ML-r²SCAN+U predicts that FeO24P6SbTi2Zn2 [P1, #1] has an estimated Eg of 1.0 eV.